{"compound": "monoclinic RbLaTe2O8", "space_group": "C2/m, monoclinic", "method": "ML-hybrid DFT (HSE06)", "optical anisotropy Δn": 0.07}
{"compound": "rhombohedral CaBi2TiO6", "space_group": "R3, rhombohedral", "method": "ML-r2SCANh, of the electrons alone, at long wavelengths", "optical anisotropy Δn": 0.11}
{"compound": "GeC", "space_group": "P3m1", "method": "ML-r2SCANh, of the electrons alone, at long wavelengths", "optical anisotropy Δn": 0.05}
{"compound": "NaCa3RuO6", "space_group": "P2", "method": "ML-r2SCAN and HSE06", "optical anisotropy Δn": 0.05}
{"compound": "B2O3", "space_group": "P21/c", "method": "ML-hybrid DFT (HSE06)", "optical anisotropy Δn": 0.13}
{"compound": "orthorhombic AgLaHfS4", "space_group": "Imma, orthorhombic", "method": "ML-hybrid DFT (HSE06)", "optical anisotropy Δn": 0.07}
{"compound": "monoclinic Ag3MnF6", "space_group": "P21/c, monoclinic", "method": "ML-hybrid DFT (HSE06)", "optical anisotropy Δn": 0.05}
{"compound": "monoclinic Si2SeO3", "space_group": "Cm, monoclinic", "method": "ML-r2SCAN and r2SCAN+rVV10", "optical anisotropy Δn": 0.23}
{"compound": "cubic Ba16Li3As9O42", "space_group": "Im-3m, cubic", "method": "ML-hybrid DFT (HSE06)", "optical anisotropy Δn": 0.00}
{"compound": "tetragonal Sr2CaGe2O7", "space_group": "P-421m, tetragonal", "method": "ML-DFT (r2SCAN)", "optical anisotropy Δn": 0.02}
{"compound": "monoclinic Na2Ta2S6", "space_group": "P21/m, monoclinic", "method": "ML-DFT (r2SCAN)", "optical anisotropy Δn": 0.88}
{"compound": "GaGeSbTe", "space_group": "P-1", "method": "ML-r2SCAN and r2SCAN+rVV10", "optical anisotropy Δn": 0.51}
{"compound": "triclinic C11H21O2P", "space_group": "P-1, triclinic", "method": "ML-DFT (r2SCAN)", "optical anisotropy Δn": 0.09}
{"compound": "tetragonal cadmium tin arsenide", "space_group": "I-42d, tetragonal", "method": "ML-HSEsol, of the electrons alone, at long wavelengths", "optical anisotropy Δn": 0.03}
{"compound": "triclinic NH4Ta3O7", "space_group": "P-1, triclinic", "method": "ML-hybrid DFT (HSE06)", "optical anisotropy Δn": 0.16}
{"compound": "orthorhombic In3Hf2I9", "space_group": "Cmc21, orthorhombic", "method": "ML-hybrid DFT (HSE06)", "optical anisotropy Δn": 0.10}
{"compound": "orthorhombic potassium peroxide", "space_group": "Immm, orthorhombic", "method": "ML-hybrid DFT (HSE06)", "optical anisotropy Δn": 0.06}
{"compound": "cubic In8SbAs7", "space_group": "F-43m, cubic", "method": "ML-DFT (r2SCAN)", "optical anisotropy Δn": 0.01}
{"compound": "cubic Mg3CdS4", "space_group": "P-43m, cubic", "method": "ML-r2SCAN and r2SCAN+rVV10", "optical anisotropy Δn": 0.00}
{"compound": "BaCd3Ge2S8", "space_group": "P21/m", "method": "ML-hybrid DFT (HSE06)", "optical anisotropy Δn": 0.08}
{"compound": "Ag3Be2SbO6", "space_group": "C2/m", "method": "ML-DFT (r2SCAN)", "optical anisotropy Δn": 0.07}
{"compound": "cubic Cs2NaAcF6", "space_group": "Fm-3m, cubic", "method": "ML-hybrid DFT (HSE06)", "optical anisotropy Δn": 0.00}
{"compound": "jervisite (NaScSi2O6)", "method": "ML-HSE06, of the electrons alone, at long wavelengths", "optical anisotropy Δn": 0.03}
{"compound": "cubic Yb2Hf2O7", "space_group": "Fd-3m, cubic", "method": "ML-PBEsol+U", "optical anisotropy Δn": 0.00}
{"compound": "YOCl", "space_group": "Pbca", "method": "ML-DFT (r2SCAN)", "optical anisotropy Δn": 0.04}
{"compound": "AlNi2O6", "space_group": "Cm", "method": "ML-hybrid DFT (HSE06)", "optical anisotropy Δn": 0.89}
{"compound": "orthorhombic Ag2CdSiS4", "space_group": "Pna21, orthorhombic", "method": "ML-hybrid DFT (HSE06)", "optical anisotropy Δn": 0.05}
{"compound": "Al4B6O15", "space_group": "R3", "method": "ML-DFT (r2SCAN)", "optical anisotropy Δn": 0.06}
{"compound": "Sm3NiAlS7", "space_group": "P-4m2", "method": "ML-hybrid DFT (HSE06)", "optical anisotropy Δn": 0.03}
{"compound": "monoclinic Sr3CuOsO6", "space_group": "C2/c, monoclinic", "method": "ML-hybrid DFT (HSE06)", "optical anisotropy Δn": 0.19}
{"compound": "orthorhombic Al8In3Ga4Sb15", "space_group": "Imm2, orthorhombic", "method": "ML-HSEsol, of the electrons alone, at long wavelengths", "optical anisotropy Δn": 0.02}
{"compound": "Y4MnO7", "space_group": "Cm", "method": "ML-r2SCAN and HSE06", "optical anisotropy Δn": 0.04}